Surrogate-model predictions

{"compound": "CdTe", "space_group": "F-43m", "system": "N atom at an interstitial site carrying total charge +1, zinc-blende", "method": "ML-estimated r2SCAN", "activation energy for migration [eV]": 0.85}
{"compound": "bixbyite Y2O3", "space_group": "Ia-3", "system": "interstitial vanadium diffusion, q = +5", "method": "ML-r²SCAN", "migration barrier [eV]": 1.78}
{"compound": "wurtzite ZnO", "system": "Fe on interstitial sites carrying total charge +3", "method": "ML-predicted r2SCAN", "migration barrier [eV]": 0.9}
{"compound": "garnet Y3Al5O12", "system": "W interstitial carrying total charge +3", "method": "surrogate HSE06", "migration barrier [eV]": 1.56}